Task: estimate the ML-r²SCAN result for PdRh<sub>2</sub>Ti in No. 123.
Answer: predicted VBM–CBM gap 0.00 eV

Task: estimate the ML-r2SCAN+U result for MnO<sub>7</sub>Sb<sub>2</sub> in No. 4.
Answer: predicted VBM–CBM gap 1.54 eV

Q: What does ML-r2SCAN+U give for Li2SrVO(PO4)2 in Pnma?
A: The predicted VBM–CBM gap is 2.34 eV.

Task: estimate the ML-r²SCAN result for Mn<sub>5</sub>Pd<sub>38</sub>Tl<sub>21</sub> in No. 15.
Answer: predicted VBM–CBM gap 0.00 eV

Task: estimate the ML-r²SCAN result for GeO<sub>72</sub>Sr<sub>11</sub>V<sub>24</sub> in No. 6.
Answer: predicted VBM–CBM gap 2.12 eV

Task: estimate the ML-r²SCAN result for Ni<sub>2</sub>PSnY in No. 107.
Answer: predicted VBM–CBM gap 0.00 eV

Task: estimate the ML-r2SCAN+rVV10 result for C<sub>4</sub>Na in No. 166.
Answer: predicted VBM–CBM gap 0.00 eV

Q: What does ML-r²SCAN give for PaO(BO3) in C2/m?
A: The predicted VBM–CBM gap is 3.19 eV.

Q: What does ML-r²SCAN give for RuS<sub>6</sub>Zr<sub>3</sub> in No. 148?
A: The predicted VBM–CBM gap is 0.00 eV.

Q: What does ML-r²SCAN give for Ga<sub>2</sub>IrLa in No. 11?
A: The predicted VBM–CBM gap is 0.00 eV.

Task: estimate the ML-r²SCAN result for Ni<sub>10</sub>SrY in No. 47.
Answer: predicted VBM–CBM gap 0.00 eV

Q: What does ML-r2SCAN+D4 give for LaAlBr6 in P-1?
A: The predicted VBM–CBM gap is 3.66 eV.

Q: What does ML-r²SCAN give for Ni2TiSi in Pnma?
A: The predicted VBM–CBM gap is 0.00 eV.

Task: estimate the ML-r²SCAN result for PTe<sub>4</sub>Y<sub>5</sub> in No. 87.
Answer: predicted VBM–CBM gap 0.00 eV

Q: What does ML-r²SCAN give for PuMnGe in P63/mmc?
A: The predicted VBM–CBM gap is 0.00 eV.

Q: What does ML-r²SCAN give for CaGa<sub>3</sub>Zr<sub>5</sub> in No. 193?
A: The predicted VBM–CBM gap is 0.00 eV.

Task: estimate the ML-r²SCAN result for Cu<sub>3</sub>Fe<sub>2</sub>Y in No. 65.
Answer: predicted VBM–CBM gap 0.00 eV

Task: estimate the ML-r2SCAN+rVV10 result for La5Ge2OSe in P4/mmm.
Answer: predicted VBM–CBM gap 0.00 eV

Q: What does ML-r²SCAN give for In<sub>3</sub>Ir<sub>3</sub>O<sub>12</sub>Sr in No. 70?
A: The predicted VBM–CBM gap is 0.00 eV.

Q: What does ML-r²SCAN give for Ba<sub>2</sub>CuPt in No. 11?
A: The predicted VBM–CBM gap is 0.00 eV.

Task: estimate the ML-r2SCAN+rVV10 result for AgS<sub>3</sub>SnTe in No. 11.
Answer: predicted VBM–CBM gap 0.00 eV

Task: estimate the ML-r²SCAN result for AgCrPbS<sub>3</sub> in No. 63.
Answer: predicted VBM–CBM gap 0.83 eV

Q: What does ML-r²SCAN give for Sc<sub>3</sub>Se<sub>5</sub>Y<sub>2</sub> in No. 166?
A: The predicted VBM–CBM gap is 0.00 eV.

Task: estimate the ML-r²SCAN result for LaCuZnY2 in Imm2.
Answer: predicted VBM–CBM gap 0.00 eV